Ti4Gd3SrO12 [P1, No. 1]
functional: ML-r2SCAN+U
modulus of elasticity in tension: 209 GPa